Values estimated by a neural network:

When monoclinic Al4SmC3N in P2_1/m is calculated with ML-r²SCAN (remark: without LO-TO splitting), the highest zone-center phonon is 854 cm⁻¹.
When F substituting for O in triclinic TiHfO$_{4}$ in P$\bar{1}$ is calculated with ML-HSE (remark: further charges may be stable), the transition level above valence band (+1/0) is 3.9 eV.